In place of calculations or measurements, all entries below give a machine-learned model's estimate of what the named method would yield. Some random noise has been added.

Density functional theory with ML-estimated DFT-HSE06 puts the interstitial detachment energy (cost of moving the added interstitial far from the cluster, all species neutral) for one Co atom in an interstitial position bound to a vacant site bordered by one Bi in substitutional positions in diamond-cubic Ge at about 2.7 eV.
For a vacancy decorated with two As and one Mg on adjacent substitutional sites in Ge (remark: all defects neutral), ML-estimated DFT-HSE06 gives the total vacancy-dopant binding energy as 4.96 eV.
The entry for an extra Pt atom between lattice sites attached to a vacancy with one Ge on neighbouring lattice sites in diamond cubic silicon (Fd-3m, cubic) (remark: all defects neutral) records the ML-estimated DFT-HSE06 interstitial trapping energy as 4.9 eV.
Q: What is the ML-estimated DFT-HSE06 incremental binding energy (separate cluster and interstitial minus the combined complex, all neutral) for interstitial Pt bound to a vacancy whose nearest neighbours include three Bi in diamond cubic Si (Fd-3m)? A: about 1.4 eV.
With ML-estimated DFT-HSE06, the binding energy (neutral pair from neutral constituents, energy released on pairing) for P on Si's site next to interstitial Hf in zinc-blende SiGe (F-43m, an ordered alloy) is 0.78 eV.
When Se on Ge's site next to interstitial B in diamond-cubic Ge (Fd-3m) is treated with ML-estimated DFT-HSE06, the binding energy (positive if they attract) (between neutral defects) is 2.3 eV.
The ML-estimated DFT-HSE06 result for the vacancy-dopant cluster binding energy (amount by which the neutral cluster lies below all its isolated neutral parts) of a vacancy decorated with two Ga and one Be on adjacent substitutional sites in diamond-cubic Ge is 1.57 eV.
We consider the Zr-Sc pair (Zrᵢ–Scᵢ) in diamond cubic Si, for which the ML-estimated DFT-HSE06 binding energy (positive if they attract) (between neutral defects) is about 1.64 eV.
We report the ML-estimated DFT-HSE06 pair binding energy (neutral pair from neutral constituents, energy released on pairing) for B on Ge's site next to Sb on Ge's site in zinc-blende SiGe (F-43m, an ordered alloy) as about 1.4 eV.
The table lists the ML-estimated DFT-HSE06 E_bind (> 0 is attractive) for neutral pair from neutral constituents for interstitial Hf next to interstitial Mo in diamond cubic Si (Fd-3m) as 0.98 eV.
For Cu at an interstitial site held at a vacant site bordered by one As in substitutional positions in Si, we find the ML-estimated DFT-HSE06 interstitial binding energy (relative to the existing neutral cluster and a distant neutral interstitial, positive if bound) to be 3.8 eV.
As for a single Ru interstitial added to the vacancy-dopant cluster B2V in diamond cubic silicon, the sequential binding energy (energy with which the preformed neutral cluster holds one further neutral interstitial) with ML-estimated DFT-HSE06 comes out at 4.4 eV.
